# Surrogate-model predictions

amorphous Be0.8Si0.2O1.2 on 4H-SiC | ML-r2SCAN with hybrid band edges (remark: a learned potential made the glass; this method failed a lab check) | electron barrier: 2.21 eV
Sm$_{0.7}$Fe$_{0.3}$O$_{1.35}$ on a 4H-SiC substrate | ML-r2SCAN with hybrid band edges (remark: a learned potential made the glass; this method failed a lab check; 4f levels left out) | electron barrier: 0.00 eV
amorphous Sc0.6Y0.4O1.29N0.14 on 4H-SiC | ML-r2SCAN with hybrid band edges (remark: a learned potential made the glass; this method failed a lab check) | electron barrier: 0.30 eV
Tm$_{0.7}$Al$_{0.3}$O$_{1.5}$ on a GaN substrate | ML-r2SCAN with hybrid band edges (remark: a learned potential made the glass; this method failed a lab check; 4f levels left out) | electron barrier: 1.71 eV
Ta$_{0.6}$La$_{0.4}$O$_{2.1}$ on a 4H-SiC substrate | ML-r2SCAN with hybrid band edges (remark: a learned potential made the glass; this method failed a lab check) | electron barrier: 0.40 eV
Nd$_{0.6}$Nb$_{0.4}$O$_{1.9}$ on a GaN substrate | ML-r2SCAN with hybrid band edges (remark: a learned potential made the glass; this method failed a lab check; 4f levels left out) | electron barrier: 1.35 eV
SiZrO$_{4}$ on a 3C-SiC substrate | ML-r2SCAN with hybrid band edges (remark: a learned potential made the glass; this method failed a lab check) | electron barrier: 2.58 eV
Zr$_{0.6}$Ta$_{0.4}$Se$_{2.2}$ on a GaAs substrate | ML-r2SCAN with hybrid band edges (remark: a learned potential made the glass; this method failed a lab check) | electron barrier: 0.97 eV
Ho$_{2}$O$_{3}$ on an InP substrate | ML-r2SCAN with hybrid band edges (remark: a learned potential made the glass; this method failed a lab check; 4f levels left out) | electron barrier: 2.21 eV
BTbO$_{3}$ on an InAs substrate | ML-r2SCAN with hybrid band edges (remark: a learned potential made the glass; this method failed a lab check; 4f levels left out) | electron barrier: 4.11 eV
Nb$_{0.8}$In$_{0.2}$O$_{2.3}$ on a WSe$_{2}$ monolayer substrate | ML-r2SCAN with hybrid band edges (remark: a learned potential made the glass; this method failed a lab check) | electron barrier: -0.33 eV
Mg$_{0.6}$Ta$_{0.4}$O$_{1.16}$N$_{0.29}$ on a GaN substrate | ML-r2SCAN with hybrid band edges (remark: a learned potential made the glass; this method failed a lab check) | electron barrier: 1.17 eV
amorphous Al0.7Pr0.3O1.5 on 4H-SiC | ML-r2SCAN with hybrid band edges (remark: a learned potential made the glass; this method failed a lab check; 4f levels left out) | electron barrier: 0.90 eV
Si$_{2}$Ta$_{2}$O$_{9}$ on a GaAs substrate | ML-r2SCAN with hybrid band edges (remark: a learned potential made the glass; this method failed a lab check) | electron barrier: 1.63 eV
Sn$_{0.4}$Si$_{0.6}$O$_{2}$ on a GaN substrate | ML-r2SCAN with hybrid band edges (remark: a learned potential made the glass; this method failed a lab check) | electron barrier: 0.70 eV
Zr$_{0.7}$Sc$_{0.3}$O$_{1.85}$ on a GaN substrate | ML-r2SCAN with hybrid band edges (remark: a learned potential made the glass; this method failed a lab check) | electron barrier: 1.43 eV
Zr$_{0.7}$Nb$_{0.3}$O$_{1.31}$N$_{0.56}$ on a WSe$_{2}$ monolayer substrate | ML-r2SCAN with hybrid band edges (remark: a learned potential made the glass; this method failed a lab check) | electron barrier: 0.13 eV
Zr$_{0.9}$B$_{0.1}$O$_{1.95}$ on a GaN substrate | ML-r2SCAN with hybrid band edges (remark: a learned potential made the glass; this method failed a lab check) | electron barrier: 1.45 eV
amorphous Zr0.7Sm0.3O1.85 on 4H-SiC | ML-r2SCAN with hybrid band edges (remark: a learned potential made the glass; this method failed a lab check; 4f levels left out) | electron barrier: 0.25 eV
Ge$_{0.4}$Si$_{0.6}$Se$_{2}$ on a 4H-SiC substrate | ML-r2SCAN with hybrid band edges (remark: a learned potential made the glass; this method failed a lab check) | electron barrier: 0.81 eV
B$_{0.7}$Ba$_{0.3}$O$_{1.35}$ on a 4H-SiC substrate | ML-r2SCAN with hybrid band edges (remark: a learned potential made the glass; this method failed a lab check) | electron barrier: 1.50 eV
P$_{0.8}$In$_{0.2}$O$_{2.3}$ on a MoTe$_{2}$ monolayer substrate | ML-r2SCAN with hybrid band edges (remark: a learned potential made the glass; this method failed a lab check) | electron barrier: 1.34 eV
HfZnO$_{3}$ on a 4H-SiC substrate | ML-r2SCAN with hybrid band edges (remark: a learned potential made the glass; this method failed a lab check) | electron barrier: -0.15 eV
Si$_{0.8}$Be$_{0.2}$O$_{1.8}$ on a GaN substrate | ML-r2SCAN with hybrid band edges (remark: a learned potential made the glass; this method failed a lab check) | electron barrier: 4.10 eV